Q: What does ML-r2SCAN give for In8Br21F3 (Cmcm)?
A: The universal anisotropy index (5G_V/G$_R$ + K$_V$/K$_R$ − 6) is 0.7.

Q: What does ML-r2SCAN give for Lu$_2$Fe$_3$O$_7$ (Pnnm)?
A: The universal anisotropy index (5G_V/G$_R$ + K$_V$/K$_R$ − 6) is 0.4.

Q: What does ML-r2SCAN give for CdTiO$_3$ (P2$_1$/m)?
A: The universal anisotropy index (5G_V/G$_R$ + K$_V$/K$_R$ − 6) is 2.2.

Task: estimate the ML-r2SCAN result for Zr$_3$GeC$_2$ (P6$_3$/mmc).
Answer: universal anisotropy index (5G_V/G$_R$ + K$_V$/K$_R$ − 6) 0.03

Q: What does ML-r2SCAN give for La$_2$Rh$_3$CuSi$_4$ (P$\bar{4}$m2)?
A: The universal anisotropy index (5G_V/G$_R$ + K$_V$/K$_R$ − 6) is 1.5.

Task: estimate the ML-r2SCAN result for Ba$_{11}$La$_6$O$_3$ (I4/mcm).
Answer: universal anisotropy index (5G_V/G$_R$ + K$_V$/K$_R$ − 6) 0.3

Task: estimate the ML-r2SCAN result for La$_6$In$_7$Fe$_4$Ag$_5$Ir$_2$ (P$\bar{3}$m1).
Answer: universal anisotropy index (5G_V/G$_R$ + K$_V$/K$_R$ − 6) 0.4

Q: What does ML-r2SCAN+rVV10 give for Ca9La3N2 (R3m)?
A: The universal anisotropy index (5G_V/G$_R$ + K$_V$/K$_R$ − 6) is 1.9.

Task: estimate the ML-r2SCAN result for Fe$_5$GeSb (P4/mmm).
Answer: universal anisotropy index (5G_V/G$_R$ + K$_V$/K$_R$ − 6) 1.3

Q: What does ML-r2SCAN give for Sr$_2$Ca$_6$PtPd (Fm$\bar{3}$m)?
A: The universal anisotropy index (5G_V/G$_R$ + K$_V$/K$_R$ − 6) is 0.24.

Task: estimate the ML-r2SCAN result for YCu2 (Imma).
Answer: universal anisotropy index (5G_V/G$_R$ + K$_V$/K$_R$ − 6) 0.8

Task: estimate the ML-r2SCAN result for Sc$_2$CuIrPt (Immm).
Answer: universal anisotropy index (5G_V/G$_R$ + K$_V$/K$_R$ − 6) 1.1

Task: estimate the ML-r2SCAN+U result for Tl8Te9Ru8O18 (P21/m).
Answer: universal anisotropy index (5G_V/G$_R$ + K$_V$/K$_R$ − 6) 2.3

Q: What does ML-r2SCAN give for MgCu$_4$Co$_5$ (P4/mmm)?
A: The universal anisotropy index (5G_V/G$_R$ + K$_V$/K$_R$ − 6) is 2.7.

Q: What does ML-r2SCAN give for HfCoPdZn (I$\bar{4}$m2)?
A: The universal anisotropy index (5G_V/G$_R$ + K$_V$/K$_R$ − 6) is 1.1.

Q: What does ML-r2SCAN+U give for MgV$_7$O$_9$ (P4/mmm)?
A: The universal anisotropy index (5G_V/G$_R$ + K$_V$/K$_R$ − 6) is 0.4.

Q: What does ML-r2SCAN+rVV10 give for Ba$_2$ScSbAs$_2$P$_3$ (Cmmm)?
A: The universal anisotropy index (5G_V/G$_R$ + K$_V$/K$_R$ − 6) is 0.8.

Task: estimate the ML-r2SCAN result for La$_3$Nb$_2$In$_2$Ga$_2$ (C2/m).
Answer: universal anisotropy index (5G_V/G$_R$ + K$_V$/K$_R$ − 6) 2.3

Task: estimate the ML-r2SCAN result for AuMo$_4$ (I4/mmm).
Answer: universal anisotropy index (5G_V/G$_R$ + K$_V$/K$_R$ − 6) 0.5

Q: What does ML-r2SCAN give for Cu2Sn3O8 (C2/m)?
A: The universal anisotropy index (5G_V/G$_R$ + K$_V$/K$_R$ − 6) is 1.5.

Task: estimate the ML-r2SCAN result for RhCuSn$_4$ (P4/mmm).
Answer: universal anisotropy index (5G_V/G$_R$ + K$_V$/K$_R$ − 6) 0.12

Q: What does ML-r2SCAN+rVV10 give for CdGeAsP (R3m)?
A: The universal anisotropy index (5G_V/G$_R$ + K$_V$/K$_R$ − 6) is 1.0.

Task: estimate the ML-r2SCAN result for SrCu(SeO3)2 (C2/c).
Answer: universal anisotropy index (5G_V/G$_R$ + K$_V$/K$_R$ − 6) 1.8

Task: estimate the ML-r2SCAN result for Y$_3$BeAl$_3$Si$_2$ (P$\bar{6}$2m).
Answer: universal anisotropy index (5G_V/G$_R$ + K$_V$/K$_R$ − 6) 0.3